Crystal; Symmetry; Case; Functional; Surface energy [J/m2]
Mg4Mn2AsN7; I-42d; (101) surface; ML-r²SCAN; 1.52
ZrTi2O6(1-13) slab; P1, #1; -; ML-r2SCAN+U; 1.17